Calculated results with some random noise added

At the approximate HSE06 level, Sn at the Hf position next to Ta at the Hf position in baddeleyite-type hafnium(IV) oxide (remark: some electrons of Sn_Hf–Ta_Hf(-2) may be the host's own) shows a double acceptor level (-/2-) above Ev of 4.75 eV.
At the approximate HSE06 level, substitutional Au next to substitutional Te in elemental silicon (Si) shows a donor level (+/0) above Ev of 0.55 eV.